Sb7Rh2Au7 (space group P-4m2), (111)-oriented surface; ML-r2SCAN meta-GGA; WF: 4.7 eV
PtZrAgSe4 (space group Fm-3m), silver vacancy (Va_Ag) diffusion, path: the easiest; ML-r²SCAN on a learned potential's paths; migration barrier E_m: 0.6 eV